ML estimates for materials that may not exist (not first-principles results).

When BSbPdRu (Cm) is calculated with ML-r2SCAN, the reflectivity (550 nm) is 51.3 %.
We ran ML-r2SCAN on Sr2MgIr3Bi4 (P-4m2) and found that its reflectivity (550 nm) is 40.1 %.
When ScTe3 (P21/m) is calculated with ML-r2SCAN+rVV10, the reflectivity (550 nm) is 40.9 %.
We ran ML-r2SCAN on Zr2CoSi3 (Cm) and found that its reflectivity (550 nm) is 50.6 %.
When Ni3Zn (Pm-3m) is calculated with ML-r2SCAN, the reflectivity (550 nm) is 66.3 %.
We ran ML-r2SCAN+rVV10 on ZrPS (P4/nmm) and found that its reflectivity (550 nm) is 42.0 %.
When Au2ZrAl (P4mm) is calculated with ML-r2SCAN, the reflectivity (550 nm) is 50.8 %.
We ran ML-r2SCAN on Ti2CuZn4Al3 (P4mm) and found that its reflectivity (550 nm) is 51.3 %.
When Ti3Ir2In3 (P-62m) is calculated with ML-r2SCAN, the reflectivity (550 nm) is 54.7 %.
We ran ML-r2SCAN on Ca4Ir2O9 (I4/mmm) and found that its reflectivity (550 nm) is 13.9 %.
When Zr3Ti3Au2 (Pmm2) is calculated with ML-r2SCAN, the reflectivity (550 nm) is 63.2 %.
We ran ML-r2SCAN on LaPdPt4Sb2 (R-3m) and found that its reflectivity (550 nm) is 52.4 %.
When ZnPtGe3 (I4mm) is calculated with ML-r2SCAN, the reflectivity (550 nm) is 59.1 %.
When Li2Sb4PtRh (P321) is calculated with ML-r2SCAN, the reflectivity (550 nm) is 51.9 %.
We ran ML-r2SCAN on BaIrCuGa (R3m) and found that its reflectivity (550 nm) is 52.3 %.
When YCo3B9 (R32) is calculated with ML-r2SCAN, the reflectivity (550 nm) is 46.8 %.
When ZnGa8AgRuAu (Cm) is calculated with ML-r2SCAN, the reflectivity (550 nm) is 64.0 %.
We ran ML-r2SCAN on Ti4P3Se (P6_3/mmc) and found that its reflectivity (550 nm) is 45.7 %.
When Mn8IrPd2 (C2/m) is calculated with ML-r2SCAN, the reflectivity (550 nm) is 55.2 %.
We ran ML-r2SCAN+U+rVV10 on MnSeF2 (R-3m) and found that its reflectivity (550 nm) is 54.4 %.
We ran ML-r2SCAN on Rh6Cu5Ge (Cmmm) and found that its reflectivity (550 nm) is 58.1 %.
When Nd2Co3Si (P6_3/mmc) is calculated with ML-r2SCAN, the reflectivity (550 nm) is 57.0 %.
When InPdCuAg (F-43m) is calculated with ML-r2SCAN, the reflectivity (550 nm) is 60.9 %.
When La2AgIn7 (P4mm) is calculated with ML-r2SCAN, the reflectivity (550 nm) is 61.5 %.